Machine-learning estimates, not calculations

crystal, theory, remark, work of separation [J/m²]
tetragonal Cr5B3(112) with an orthorhombic TiB(101) overlayer, surrogate r²SCAN+rVV10, -, 6
Pm-3n Nb3Ge(110) on P63/mmc Nb2AlC(0001), surrogate r²SCAN+rVV10, -, 4.43
Fm-3m Cs2PtCl6(111) on Immm Rb2PtS2(011), surrogate r²SCAN+rVV10, -, 0.49
monoclinic LaNbO4(22-1) with a triclinic Bi4O7(010) overlayer, surrogate r²SCAN+rVV10, -, 0.89
rhombohedral KErTe2(10-14) with a cubic GaAs(110) overlayer, surrogate r²SCAN+rVV10, -, 0.37
hexagonal Ru(0001) with a tetragonal Hf5Te4(110) overlayer, surrogate r²SCAN+rVV10, -, 2.5
cubic AlP(110) with a cubic SiC2N4(110) overlayer, surrogate r²SCAN+rVV10, -, 0.54
orthorhombic K2S3(100) with a cubic CdS(110) overlayer, surrogate r²SCAN+rVV10, -, 0.63
P4/mbm Ta3B2(110) on Im-3m Ta(110), surrogate r²SCAN+rVV10, -, 5.98
cubic Co2MnSi(111) with a hexagonal Nb2AlC(0001) overlayer, surrogate r²SCAN+rVV10, -, 5.05
orthorhombic K2PtS2(011) with an orthorhombic ZrTe5(010) overlayer, surrogate r²SCAN+rVV10, this method failed a lab check: work of separation, 0.28
film of Fe(110) on W-terminated W2B(001), surrogate r²SCAN+rVV10, "this method has passed no lab check, and failed one on pairs that react", 5.65
cubic LaCd(110) with a hexagonal Os(10-10) overlayer, surrogate r²SCAN+rVV10, -, 3.63
cubic CaF2(110) with a cubic LaCd(110) overlayer, surrogate r²SCAN+rVV10, this method failed a lab check: work of separation, 1.37
Li(110) on Mg-ended MgB2(0001) (aluminium diboride structure), surrogate r²SCAN+rVV10, "this method has passed no lab check, and failed one on pairs that react", 1.37
cubic TiC(100) with a cubic VN(100) overlayer, surrogate r²SCAN+rVV10, -, 1.43
cubic Si(100) with a cubic YMg(100) overlayer, surrogate r²SCAN+rVV10, this method failed a lab check: work of separation, 4.42
trigonal HfTe2(0001) with a tetragonal YB4(100) overlayer, surrogate r²SCAN+rVV10, -, 1.03
cubic SrO(100) with a hexagonal Zr5Si3(10-10) overlayer, surrogate r²SCAN+rVV10, this method failed a lab check: work of separation, 1.29
tetragonal ScPO4(110) with a monoclinic MoO2(10-1) overlayer, surrogate r²SCAN+rVV10, this method failed a lab check: work of separation, 0.87
I4/mmm Pt2Si(100) on R32 Ni3S2(01-12), surrogate r²SCAN+rVV10, -, 2.96
cubic CaF2(110) with a hexagonal YB2(10-11) overlayer, surrogate r²SCAN+rVV10, this method failed a lab check: work of separation, 1.04
P63/mmc Mg(10-11) on I-42d MgGeAs2(100), surrogate r²SCAN+rVV10, this method failed a lab check: work of separation, 1.36
Pt3Sn(111) on SnO2(100) (rutile structure), surrogate r²SCAN+rVV10, this method failed a lab check: a work of adhesion's change between two substrates, 1.26